Estimated by a model fitted to DFT

{"compound": "polar orthorhombic HfO2", "system": "Ba-on-Hf substitution adjacent to an interstitial N atom", "method": "ML-estimated HSE06", "complex binding energy for total charge 0 [eV]": 1.37}
{"compound": "4H-SiC", "system": "Ga atom occupying a Si site paired with Pt substituting for C", "method": "surrogate HSE06", "remark": "shallow levels aren't counted", "-1/-2 level, VBM-referenced [eV]": 2.88}